# Output of a DFT surrogate

Within ML-r2SCAN+rVV10 with HSE06 band edges, a P$\bar{3}$m1 PtSe$_{2}$(0001) contact to C2/m In$_{2}$Si$_{2}$O$_{7}$(110) (remark: this method failed a lab check) is found to have an n-type Schottky barrier height of 1.60 eV.